Machine-learning estimates, not calculations

We ran surrogate r2SCAN on diffusion of interstitial vanadium in cubic Si [Fd3̄m, no. 227] (diamond-cubic, 1+ charge state) and found that its migration barrier is 1.23 eV. We ran ML-estimated HSE06 on substitutional Na on the Hf site next to a vacancy on the Hf sublattice in HfO2 [Pca21] (remark: shallow levels aren't counted) and found that its transition level above valence band (-3/-5) is 2.27 eV. When the Ga_C-V_C complex in 4H-SiC is calculated with ML-HSE06 (remark: shallow levels aren't counted), the thermodynamic -1/-2 level above the valence band is 3.09 eV. When the C_Ga substitutional defect adjacent to the Cr_i defect in zinc-blende GaP [F-43m] is calculated with ML-estimated HSE06 (remark: shallow levels aren't counted), the depth of the +1/0 level below the CBM is 1.04 eV. When O on As's site next to P on Ga's site in zinc-blende GaAs is calculated with surrogate HSE06 (remark: shallow levels aren't counted), the +1/-1 ionization level above the VBM is 1.21 eV. When interstitial C next to interstitial O in hafnon (HfSiO4) is calculated with ML-estimated HSE06, the binding energy (positive if they attract) (C_i(+4) + O_i(0) → C_i–O_i(+4)) is 0.68 eV. We ran estimated HSE06 on Co interstitial in charge state +2 in TiO2 (rutile) and found that its kinetic barrier to long-range diffusion is 1.17 eV. When a Be atom at an interstitial site paired with a Li interstitial in quartz-type GeO2 is calculated with ML-HSE06 (remark: shallow levels aren't counted), the energy of the +3/+1 transition below the conduction band bottom is 2.41 eV. When interstitial lithium paired with a sodium atom at an interstitial site in α-quartz SiO2 is calculated with ML-predicted HSE06, the E_B (neutral) is 3.48 eV. When the first-neighbour pair formed by S occupying one O site and one Ge atom in place of a host Y atom in cubic Y2O3 is calculated with ML-estimated HSE06 (remark: shallow levels aren't counted), the ε(+5/+3) referenced to the valence band edge is 0.73 eV. We ran surrogate HSE06 on the 1NN complex of Mg on the Zr sublattice with Te at a site normally held by O in monoclinic ZrO2 (remark: shallow levels aren't counted) and found that its transition level for +2/0 relative to the VBM is 1.95 eV. We ran ML-HSE06 on the 0 state of Ge in interstitial configuration in rhombohedral LaAlO3 and found that its diffusion barrier is 1.05 eV.